Crystal  Symmetry  Case  Method  Remark  Result
Ca3La3Ni4  Amm2  -  ML-r2SCAN meta-GGA  -  estimated E_gap 0.00 eV
K1 O4 Y1 Zr1  Pbcm, #57  -  ML-r2SCANh  -  static εr 15.4
Ba6 Hg1 Na2 O13 Pb4  P2/m, #10  -  ML-r2SCAN meta-GGA  -  effective mass of holes 1.63 mₑ
Mg3 Pd4 Sb1 Te3 Ti1  P4̄3m, #215  Ti diffusing interstitially, ion charge: 2, path: the easiest  ML-HSE06 on a learned potential's paths  -  Em 1.07 eV
NiSeO₃·2H₂O  P2₁/c, #14  -  ML-r2SCAN+U  -  K0 50.2 GPa
Al3 Sb1 Se4 Zn1  P1, #1  -  ML-r2SCAN+rVV10  -  static εr 9.1
Bi2FeGaO6  Pc  -  ML-r2SCAN+U  without LO-TO splitting  highest optical phonon frequency at Γ 673 cm⁻¹
Cu2 Ir1  Fm3̄m, #225  -  ML-r2SCAN meta-GGA  without LO-TO splitting  highest optical phonon frequency at Γ 236 cm⁻¹